Machine-learning estimates, not calculations

When cubic Ir3Ge7(110) on monoclinic tantalum pentoxide (100) is calculated with surrogate r2SCAN+rVV10 (remark: this method failed a lab check: work of separation), the work of separation is 0.83 J/m².
When palmierite-type strontium orthovanadate (01-12) on orthorhombic lanthanum chromite (100) is calculated with surrogate r2SCAN+rVV10, the work of separation is 1.63 J/m².